Please note that all values here are machine-learned estimates of the indicated method's results, not actual calculations or measurements. Some random noise has been added.

The binding energy of the complex for neutral pair from neutral constituents (positive if bound) that ML-predicted HSE06 assigns to the palladium–zinc complex (Pd<sub>Ge</sub>–Zn<sub>i</sub>) in α-germanium is about 2.6 eV.
Turning to C on a lattice site complexed with Ni on a lattice site in silicon-I, the ML-predicted HSE06 binding energy (positive if they attract) (between neutral defects) amounts to 0.5 eV.
As for a defect pair of a substitutional Sb dopant and a substitutional Bi dopant in diamond cubic Si, the binding energy (positive if they attract) (between neutral defects) with ML-predicted HSE06 comes out at 0.3 eV.
The entry for the Ta_Si–Ba_Ge center in zinc-blende SiGe (ordered alloy phase) records the ML-predicted HSE06 binding energy (positive if they attract) (between neutral defects) as about 3.37 eV.
The table lists the ML-predicted HSE06 cluster binding energy (isolated neutral vacancy and dopants minus the neutral cluster) for a dopant-vacancy complex of composition InAl2V in diamond cubic Si (Fd-3m, No. 227) as 3.96 eV.
